# ML estimates for real and hypothetical materials

| formula | space group | case | method | result |
|---|---|---|---|---|
| Sc | Fm-3m | (111) surface | an ML model of the study of adsorption in HSE06+D4 (starting from r²SCAN's structures) | adsorption energy of S by HSE06+D4 -3.88 eV |
| orthorhombic Ca1 Pd1 Te1 (210) | Pnma, No. 62 | - | ML-RPBE | adsorption energy of CO by RPBE -0.75 eV |